ML estimates for known or invented materials.

Calculations on H_i in Mo1 O4 Sr1 in P21/c, No. 14 with ML-HSE06 (remark: further charges may be stable) yield a (0/1-) thermodynamic transition level above the valence band edge of 5.01 eV. With ML-r2SCAN+rVV10 with HSE06 band edges, we obtain for Pnma BaCu2S2(101) on P-3m1 CaI2(0001) a ΔEv (BaCu2S2 relative to CaI2) of 2.71 eV. Calculations on a Gd2 Mo4 O15(011) slab in P21/c, No. 14 (from the bulk band edges) with ML-HSE06 yield an ionization potential of 9.09 eV. Calculations on Al_Si in Be2 Br4 S2 Si1 in Ibam, No. 72 with an ML model of the study of a defect (r2SCAN+rVV10, against HSE06's band edges) (remark: further charges may be stable) yield an energy of formation of the defect with the Fermi energy at the gap centre, in the growth limit that favours it of 0.45 eV. Calculations on Fe2 Ni2 O12 V3 in P1, No. 1 with ML-r2SCAN+U yield a modulus of elasticity in shear of 53 GPa. With ML-BEEF-vdW, on RPBE's structures, we obtain for a Pb1 Sc2 Se4(100) slab in Pnma, No. 62 a BEEF-vdW hydrogen adsorption energy E_ads of 1.02 eV. Calculations on 1L-GaTe contacted by Ru (10-11) with ML-r2SCAN+rVV10 with HSE06 band edges (remark: this method failed a lab check) yield a Schottky barrier Φn of 0.79 eV. With ML-r²SCAN, we obtain for NiGa/AlP (001) an interface energy E_int of 1.02 J m-2. With ML-r2SCAN+rVV10, we obtain for a MoP (0001) (P-6m2)/CaO (100) (Fm-3m) junction (remark: this method failed a lab check) a work of separation per unit area of 1.23 J m-2. With an ML model of a dielectric-dependent hybrid + SOC, we obtain for Pb0.5Ba0.5TiO3/BiGaO3, coherently strained to (001)-oriented AgTaO3 (remark: this method failed a lab check) a ΔEv (Ba0.5Pb0.5TiO3 relative to BiGaO3) of 0.00 eV. With ML-r²SCAN, we obtain for H4 La1 S1 Te3 Y3 in Pc, No. 7 a modulus of elasticity in shear of 43.7 GPa. Calculations on neutral V_Pt in C1 Ni1 Pt1 Y2 in P4/mmm, No. 123 (Pt-rich) with ML-r²SCAN yield an energy of formation of 2.37 eV. Calculations on RaIn4Se7 in C2/c with ML-r²SCAN (remark: without LO-TO splitting) yield a highest-frequency Γ mode without LO–TO splitting of 239 cm-1. With ML-r²SCAN, we obtain for Mn4Y5Ga2 in P2/m a ΔHf of -0.20 eV per atom. With ML-r²SCAN, we obtain for a Li3 Mg2 O6 Rh1(131) slab in C2/m, No. 12 a specific surface energy of 0.97 J m-2. With ML-r²SCAN, we obtain for Ba2 F10 Mg3 in C2/m, No. 12 a static relative permittivity of 9.8. Calculations on an Ag3 La1 Mg9(131) slab in C2/m, No. 12 with ML-BEEF-vdW, on RPBE's structures yield a BEEF-vdW oxygen adsorption energy E_ads of -2.54 eV. Calculations on Ge2 Pd2 Y1 in P4/nmm, No. 129 with ML-r²SCAN yield a resistivity ρ at 300 K of 32.8 μΩ-cm. With ML-HSE06, we obtain for a H3 O8 Sc3 V1(001) slab in P21/m, No. 11 (from the bulk band edges) an ionization potential of 4.78 eV. Calculations on As_Se in Ba1 Se3 in P-421m, No. 113 with ML-DD-RSH-CAM (remark: further charges may be stable) yield a (0/1-) thermodynamic transition level above the valence band edge of 1.10 eV. With ML-r²SCAN, we obtain for Ir1 Ni2 Ta2 in P4/mbm, No. 127 a predicted band gap of 0.00 eV. With ML-r2SCAN+rVV10, we obtain for Br2 F12 H14 Pd1 S1 Te2 in P-1, No. 2 a valence-band hole effective mass of 6.6 mₑ. With ML-r²SCAN, we obtain for C dissolved in Rh at 800 K a grain boundary segregation free energy of -0.73 eV. Calculations on a BaO (100) (Fm-3m)/Nd2O2S (0001) (P-3m1) junction with ML-r2SCAN+rVV10 (remark: this method failed a lab check) yield a work of separation per unit area of 0.75 J m-2.